Surrogate-model predictions for real and hypothetical materials.

| formula | method | remark | refractive index at 633 nm |
|---|---|---|---|
| a-Zn₀.₄₅Si₀.₂₅Zr₀.₂₂Al₀.₀₈O₁.₅₁ | ML-r²SCAN with HSE06's shift | a learned potential made the glass; this method failed a lab check | 1.85 |